Rough figures, taken from calculations and perturbed at random.

In the approximate HSE06 hybrid DFT description of migration of the Fe interstitial in indium(III) oxide (Ia-3, cubic, bixbyite, triply positive, unpaired electrons: 5), the migration barrier (in all three dimensions) is about 1.49 eV.
Property: transition level above valence band (+2/+1); system: a Ga substitutional on Hf complexed with a Ti substitutional on Hf in ordered Hf0.5Zr0.5O2 (Pc, monoclinic, ordered alloy) (remark: the host may rearrange around Ga_Hf–Ti_Hf(+1); the host may rearrange around Ga_Hf–Ti_Hf(+2)); approximate r2SCAN meta-GGA value: about -0.78 eV.
With exchange and correlation described by approximate HSE06 hybrid DFT, the metastable transition level above valence band (-1/-2) for a N substitutional on O complexed with a N substitutional on O in hafnium orthosilicate (I4_1/amd, tetragonal) is about 3.42 eV.
For a system consisting of lanthanum in hexagonal close-packed cobalt at 500 K, the approximate r2SCAN meta-GGA free energy of segregation to grain boundaries is -1.12 eV.
Evaluating the lowest energy found relative to the nearest pair (charge -2, 4.87 Å apart) for a N substitutional on O complexed with a N substitutional on O in C-type yttria with approximate r2SCAN meta-GGA gives about -0.02 eV.
Modelling P substituting for Ge in plane 3 (site 1, 4 Ge neighbors) at the a-Ni0.50Ge0.50/Ge interface, sample 3 with approximate HSE06 + SOC, one finds that the segregation energy from the bulk is about -0.80 eV.
[approximate HSE06 + SOC] The segregation energy from the bulk for B for Si in plane 1 (site 3, with 2 Ni and 3 Si as neighbours) at a contact of amorphous Ni0.50Si0.50 on Si, sample 4 is about 0.3 eV.
Method: approximate r2SCAN+rVV10; property: work of separation; structure: the disilicon dinitride oxide (010)/beryllium oxide (11-20) interface; value: about 3.37 J/m².
The short answer is that the approximate r2SCAN+rVV10 with HSE06 band edges electron barrier from the lower sheet into the upper for a vertical gallium selenide/zirconium nitride bromide heterostructure of monolayers is about 0.60 eV.
For reference, the approximate r2SCAN meta-GGA migration barrier (along [0 1 0]) for migration of the Ta interstitial in yttrium trifluoride (Pnma, orthorhombic, orthorhombic, net charge +5) (remark: The lowest form's or the saddle's largest moves, in the smaller cell and then in HSE06, add up to over 0.8 Å, so HSE06's value is less sure) is about 1.68 eV.
